Within ML-r2SCAN with HSE06 band edges, interstitial Ga in orthorhombic SrGa₄O₇ [No. 62] (remark: further charges may be stable) is found to have a transition level above valence band (+1/0) of 4.5 eV.
Within ML-HSE06 with spin–orbit coupling, the InAlAs (In content 75%)–Al₀.₆₂₅Ga₀.₃₇₅As₀.₅Sb₀.₅ heterointerface grown on GaSb(001) (remark: this method failed a lab check) is found to have an electron barrier from the first layer into the second of 0.8 eV.
Within ML-r²SCAN, cubic CrMnCoSi [No. 216] is found to have a shear modulus of 128 GPa.
Within ML-r²SCAN, the (001) face of orthorhombic YNiGe₂ [No. 71] is found to have a work function of 2.9 eV.
Within ML-r²SCAN, monoclinic Y₄Ga₁₁Ni₂ [No. 8] is found to have a plasma frequency of 3.3 eV.
Within ML-HSE06, monoclinic Cu₂MnTe₂ [No. 13] is found to have a predicted band gap of 1.2 eV.
Within ML-r²SCAN, Sn and Y on each other's sites in Y16MnIn3Co10Sn2 [P-6m2] (charge: 0) is found to have an energy to exchange two nearby atoms of 1.5 eV.
Fe₀.₅₅Co₀.₁₉Si₀.₁₈P₀.₀₈ amorphous alloy was studied in ML-r²SCAN (remark: a learned potential made the glass), where its density equals 7.1 g/cm³.